According to ML-r²SCAN+U, CuFeMnO5Sn in Pmn21 has a lead of parallel spins over the best other order of -89 meV per magnetic atom. According to ML-r2SCAN, FeO6Tb3 in Cmc21 (remark: 4f moments left out) has a lead of parallel spins over the best other order of -2 meV per magnetic atom. According to ML-r2SCAN, Ca2KMo7S18 in P-6m2 has a lead of parallel spins over the best other order of 0 meV per magnetic atom. At the ML-r²SCAN+rVV10 level, NiPbSe6Y2 in P1 shows a lead of parallel spins over the best other order of -15 meV per magnetic atom.